Surrogate-model predictions

Li (110)/ε-TaN-type TaN (10$\bar{1}$1) interface
functional: surrogate r2SCAN+rVV10
remark: this method has passed no lab check, and failed one on pairs that react
work of separation: 2.32 J/m²

fcc Pt (111) on a rhombohedral SnSb$_{2}$Te$_{4}$ (0001) substrate
functional: surrogate r2SCAN+rVV10
remark: this method failed a lab check: work of separation
work of separation: 1.66 J/m²

hexagonal Tb (10$\bar{1}$0) on an orthorhombic Ba$_{2}$ZnAs$_{2}$ (010) substrate
functional: surrogate r2SCAN+rVV10
remark: this method failed a lab check: work of separation
work of separation: 1.12 J/m²

cubic Rb$_{2}$SnCl$_{6}$ (111) on a hexagonal Li$_{3}$P (0001) substrate
functional: surrogate r2SCAN+rVV10
work of separation: 0.43 J/m²

L21 Co$_{2}$FeAl (111) on a hexagonal Ru (0001) substrate
functional: surrogate r2SCAN+rVV10
work of separation: 4.7 J/m²

Fm-3m Cu(100) on Fd-3m LaNi2(111)
functional: surrogate r2SCAN+rVV10
work of separation: 2.66 J/m²

tetragonal SnO$_{2}$ (110) on a fluorite ThO$_{2}$ (110) substrate
functional: surrogate r2SCAN+rVV10
work of separation: 1.28 J/m²

P6/mmm BaAg5(11-21) on P21/m TiS3(101)
functional: surrogate r2SCAN+rVV10
remark: this method failed a lab check: work of separation
work of separation: 0.94 J/m²

fcc Ag (110) on a Heusler Co$_{2}$FeGa (111) substrate
functional: surrogate r2SCAN+rVV10
work of separation: 2.88 J/m²

tetragonal FePd (101) on a CsCl-type NdCd (111) substrate
functional: surrogate r2SCAN+rVV10
work of separation: 3 J/m²

orthorhombic PbBr$_{2}$ (001) on a hexagonal BaAgSb (0001) substrate
functional: surrogate r2SCAN+rVV10
work of separation: 0.77 J/m²

R-3m PtTe(0001) on Pnnm OsSb2(101)
functional: surrogate r2SCAN+rVV10
remark: this method failed a lab check: work of separation
work of separation: 1.1 J/m²

P4/mbm Nb3B2(111) on Pnma Cr3C2(001)
functional: surrogate r2SCAN+rVV10
work of separation: 5.05 J/m²

MAX-phase Ti$_{2}$AlN (0001) on a body-centered tetragonal In (101) substrate
functional: surrogate r2SCAN+rVV10
work of separation: 3.12 J/m²

cubic ScF$_{3}$ (100) on a cubic CaSe (100) substrate
functional: surrogate r2SCAN+rVV10
work of separation: 0.6 J/m²

cubic Li$_{2}$Te (110) on an orthorhombic RbO (011) substrate
functional: surrogate r2SCAN+rVV10
work of separation: 0.28 J/m²